Read every value below as a machine-learned estimate of what the stated method would give, not as a calculation or measurement. Some random noise has been added.

The ML-estimated r2SCAN+rVV10 number for the work of adhesion (energy per area to part the interface into relaxed surfaces, leaving the impurity where the energy is lower) of the In(101)/Co2Si-type Ni2Si(210) stack with 2.4e14 atoms/cm² of B between the layers (remark: this method has passed no lab check, and failed one on pairs that react) is about 1.7 J/m2.
The ML-estimated HSE06 pair binding energy for the Te_O substitutional defect next to P at a site normally held by In in InGaZnO4 (remark: all defects neutral) is 0.5 eV.
The ML-estimated r2SCAN data give the best-site segregation energy for HfSi on Ge(110) with Co at an interstitial site at the interface (remark: an idealized interface) as -2.6 eV.
The predicted interfacial segregation energy for a single C interstitial at the boundary between Ge(001) and a film of CaGe (CrB type) (remark: an idealized interface), using ML-estimated r2SCAN, is about -2.1 eV.
In this work, the pair binding energy (energy of the isolated neutral defects minus that of the neutral pair) for Na occupying one N site and La on the N sublattice side by side in Si2N2O at the ML-estimated HSE06 level is about 0.6 eV.
[ML-estimated r2SCAN] The relaxed separation energy per unit area for Cu(111)/MnP-type NiGe(210) with 7.0 Zr atoms per square nanometre between film and substrate (remark: not checked against measurements) is 2.2 J/m².
The ML-estimated r2SCAN segregation energy (final minus initial energy as the dopant leaves the semiconductor interior for the best interface site) for an interface between CaGe (CrB type) and Si(001) containing an extra Ag atom between lattice sites (remark: an idealized interface) is -1.9 eV.
With ML-estimated r2SCAN, the interfacial segregation energy (energy at the preferred interface site, taking the semiconductor interior as zero) for substitutional As on the Si site placed at the Li-on-Si(111) interface (remark: an idealized interface) is -0.80 eV.
